Estimated by a model fitted to DFT

Within ML-predicted HSE06, an extra Cr atom between lattice sites as a nearest neighbour of a single Ni interstitial in 4H-SiC is found to have a binding energy for E_F pinned at the conduction band's bottom of 0.85 eV.
The nearest-neighbour pair of Mg substituting for Al and the In-on-Al substitution in corundum (Al2O3) was studied in ML-HSE06, where its neutral-state association energy equals 0.16 eV.